NaLuO2 (R-3m) / ML-HSE06 / static permittivity 13.3
Cs2Dy2Hf3CO12 (P2/c) / ML-r2SCAN / static permittivity 12.1
HfSn2F8 (C2/m) / ML-r2SCAN and r2SCAN+rVV10 / static permittivity 12.8
AlGaSb2 (P63mc) / ML-r2SCANh / static permittivity 12.8
CdGa2Se2S2 (P1) / ML-r2SCANh / static permittivity 8.8
NaBa4Y2B8O18ClBr2 (P42nm) / ML-r2SCAN / static permittivity 9.1
vanadyl arsenate (VO(AsO4)) (P4/n) / ML-r2SCAN / static permittivity 12.7
BiSBr (Pnma) / ML-r2SCAN and r2SCAN+rVV10 / static permittivity 36.8